Approximate values: calculated results with some random noise added.

For substitutional Be on the Al, Ga or In site at the In0.5Al0.5P/In0.5Ga0.5P(001) heterointerface (0.78×10¹⁴ atoms/cm²), the approximate DFT-r2SCAN E_seg (relative to bulk In0.5Al0.5P) is -0.15 eV.
The approximate r2SCAN with HSE06 band edges prediction for the p-type Schottky barrier of the HfSiO4/Mg3Mo interface (remark: a learned potential made the glass; doubtful) is about 5.14 eV.
Checked the approximate DFT-r2SCAN E_seg (relative to bulk Al0.25Ga0.75As) for interstitial H at the Al0.25Ga0.75As/GaAs(001) interface (1.56×10¹⁴ atoms/cm²) and got about 0.0 eV.
Modelling Ge on (001)-oriented Si0.25Ge0.75 with Sb occupying Ge or Si lattice sites at the interface (1.59×10¹⁴ atoms/cm²) (remark: the alloy is an ordered stand-in) with approximate DFT-HSE06, one finds that the impurity energy at the interface relative to the Ge interior is about -0.07 eV.
